A fitted model's guesses for materials that may not exist (not first-principles results):

ML-HSE06 predicts that monoclinic RbBi3Se5 (P2_1/c) has a predicted Eg^dir (with SOC) of 0.93 eV.
ML-HSE06 gives CsSb4F13 (I4/m) a predicted Eg^dir (with SOC) of 6.14 eV.
ML-r²SCAN predicts that ordered inverse spinel magnesium orthostannate (P4_122) has a predicted Eg^dir (with SOC) of 3.84 eV.
ML-HSE06 gives monoclinic Cu2Nb4O11 (P2_1) a predicted Eg^dir (with SOC) of 2.16 eV.
ML-r²SCAN gives triclinic K3MgHg2F9 (P-1) a predicted Eg^dir (with SOC) of 2.82 eV.
ML-r2SCAN+rVV10 predicts that monoclinic BaSc2Hg2Te6S6 (C2/m) has a predicted Eg^dir (with SOC) of 0.76 eV.
ML-r²SCAN predicts that tetragonal RbCa2Sb3O10 (P4/mmm) has a predicted Eg^dir (with SOC) of 2.45 eV.
ML-r²SCAN predicts that orthorhombic ThV2O6(SeO3) (Pbcm) has a predicted Eg^dir (with SOC) of 2.63 eV.